Predictions of a model fitted to DFT for possibly hypothetical materials (not calculations).

lanthanum pyrosilicate (La2Si2O7) (#2), substitutional zirconium impurity at the lanthanum site, growth conditions giving the lowest defect formation energy / ML-r2SCAN with HSE06 band edges (remark: further charges may be stable) / ΔH_f (E_F = E_VBM + E_g/2) 0.64 eV
GeO2 (P3221), Al on Ge's site, in the growth that favours it most / ML-r2SCAN with HSE06 band edges (remark: further charges may be stable) / ΔH_f (E_F = E_VBM + E_g/2) 1.36 eV
Al4Ba3O9 (#2), palladium at an interstitial site, growth conditions giving the lowest defect formation energy / ML-r2SCAN with HSE06 band edges (remark: further charges may be stable) / ΔH_f (E_F = E_VBM + E_g/2) 2.28 eV
HgCd3S4 (P-43m), N on S's site / an ML model of the study of a defect (r2SCAN+rVV10, against HSE06's band edges, with one trapped carrier's self-interaction removed) (remark: further charges may be stable) / defect formation energy (DFE) with E_F at the center of the band gap, under defect-favoring growth conditions 4.16 eV
MgDyNaSe3 (#14), substitutional fluorine impurity at the selenium site / an ML model of the study of a defect (r2SCAN, against HSE06's band edges, with one trapped carrier's self-interaction removed) (remark: further charges may be stable) / defect formation energy (DFE) with E_F at the center of the band gap, under defect-favoring growth conditions 0.37 eV
Ca3GeO (#62), hydrogen at an interstitial site / an ML model of the study of a defect (r2SCAN, against HSE06's band edges) (remark: further charges may be stable) / defect formation energy (DFE) with E_F at the center of the band gap, under defect-favoring growth conditions 1.13 eV
sodium zinc arsenate (NaZnAsO4) (#14), zinc vacancy, growth conditions giving the lowest defect formation energy / ML-r2SCAN with HSE06 band edges (remark: further charges may be stable) / ΔH_f (E_F = E_VBM + E_g/2) 3.30 eV
NbIrBa2O6 (#186), substitutional potassium impurity at the barium site / an ML model of the study of a defect (r2SCAN, against HSE06's band edges, with one trapped carrier's self-interaction removed) (remark: further charges may be stable) / defect formation energy (DFE) with E_F at the center of the band gap, under defect-favoring growth conditions -0.90 eV
VCaTlO5 (#15), interstitial thallium, growth conditions giving the lowest defect formation energy / ML-r2SCAN with HSE06 band edges (remark: further charges may be stable) / ΔH_f (E_F = E_VBM + E_g/2) 1.02 eV
Mg4As2Te (#194), hydrogen at an interstitial site / an ML model of the study of a defect (r2SCAN, against HSE06's band edges) (remark: further charges may be stable) / defect formation energy (DFE) with E_F at the center of the band gap, under defect-favoring growth conditions 1.56 eV
Mg3Te2Se (#9), substitutional chlorine impurity at the selenium site, growth conditions giving the lowest defect formation energy / ML-r2SCAN+rVV10 with HSE06 band edges (remark: further charges may be stable) / ΔH_f (E_F = E_VBM + E_g/2) 0.28 eV
gallium orthotantalate (GaTaO4) (#30), substitutional magnesium impurity at the gallium site / an ML model of the study of a defect (r2SCAN, against HSE06's band edges) (remark: further charges may be stable) / defect formation energy (DFE) with E_F at the center of the band gap, under defect-favoring growth conditions 0.22 eV
SnAl2MgSb4 (#82), aluminum-on-magnesium antisite defect, growth conditions giving the lowest defect formation energy / ML-r2SCAN+rVV10 with HSE06 band edges (remark: further charges may be stable) / ΔH_f (E_F = E_VBM + E_g/2) 0.19 eV
Cd2SeO6H2 (#15), cadmium vacancy, growth conditions giving the lowest defect formation energy / ML-r2SCAN with HSE06 band edges (remark: further charges may be stable) / ΔH_f (E_F = E_VBM + E_g/2) 3.54 eV
Ho6ReO12 (R-3), Mg on Ho's site, in the growth that favours it most / ML-r2SCAN with HSE06 band edges (remark: further charges may be stable) / ΔH_f (E_F = E_VBM + E_g/2) 0.85 eV
antimony oxysulfide (Sb2OS2) (#2), substitutional nitrogen impurity at the oxygen site, growth conditions giving the lowest defect formation energy / ML-r2SCAN+rVV10 with HSE06 band edges (remark: further charges may be stable) / ΔH_f (E_F = E_VBM + E_g/2) 2.52 eV
ZnMgSe2 (#8), magnesium vacancy, growth conditions giving the lowest defect formation energy / ML-r2SCAN+rVV10 with HSE06 band edges (remark: further charges may be stable) / ΔH_f (E_F = E_VBM + E_g/2) 1.46 eV
InAsS4 (#82), hydrogen at an interstitial site, growth conditions giving the lowest defect formation energy / ML-r2SCAN+rVV10 with HSE06 band edges (remark: further charges may be stable) / ΔH_f (E_F = E_VBM + E_g/2) 1.20 eV
tetragonal indium sulphide, substitutional tin impurity at the indium site, growth conditions giving the lowest defect formation energy / ML-r2SCAN with HSE06 band edges (remark: further charges may be stable) / ΔH_f (E_F = E_VBM + E_g/2) -0.45 eV
Nb2K3S11 (#15), potassium vacancy, growth conditions giving the lowest defect formation energy / ML-r2SCAN+rVV10 with HSE06 band edges (remark: further charges may be stable) / ΔH_f (E_F = E_VBM + E_g/2) 0.25 eV
Ga7InSb8 (#15), antimony vacancy, growth conditions giving the lowest defect formation energy / ML-r2SCAN+rVV10 with HSE06 band edges (remark: further charges may be stable) / ΔH_f (E_F = E_VBM + E_g/2) 2.17 eV
Mg8Ge8SbAs8P7 (#9), magnesium vacancy, growth conditions giving the lowest defect formation energy / ML-r2SCAN with HSE06 band edges (remark: further charges may be stable) / ΔH_f (E_F = E_VBM + E_g/2) 2.03 eV
ZnGeAsP (I212121), As on P's site, in the growth that favours it most / ML-r2SCAN with HSE06 band edges (remark: further charges may be stable) / ΔH_f (E_F = E_VBM + E_g/2) -0.03 eV
GaCd2AgS4 (#121), cadmium-on-gallium antisite defect, growth conditions giving the lowest defect formation energy / ML-r2SCAN with HSE06 band edges (remark: further charges may be stable) / ΔH_f (E_F = E_VBM + E_g/2) 0.67 eV